Predictions of a model fitted to DFT for real and hypothetical materials (not simulated directly).

Pt₃Sn (111) on Pd₂Si (0001) / ML-r²SCAN+rVV10 (remark: this method failed a lab check) / work of separation: 2.93 J/m²
Sn(100) on C-ended Ti3AlC(111) (antiperovskite structure) / ML-r²SCAN+rVV10 (remark: this method failed a lab check) / work of separation: 2.23 J/m²
In (101) on KBr (110) / ML-r²SCAN+rVV10 (remark: this method failed a lab check) / work of separation: 0.29 J/m²
Na (110) on NaTaO₃ (010) / ML-r²SCAN+rVV10 (remark: this method failed a lab check) / work of separation: 0.58 J/m²